Estimates, from a fitted model

# ML-estimated bandgap [electronvolts]; ML-estimated Debye θ [K]
Mg6Rb2S7 4.1, 311
NaSb(AsS3)2 2.0, 203
Al0.32C0.32Ga0.23In0.13N 3.8, 452
HGe2N3 3.9, 568
Cu7GeHSe5 1.3, 221
Ba2CuOsO6 0.65, 303
Ga0.72Ag0.28In5O8 3.3, 408
K2SnZnSe4 2.3, 183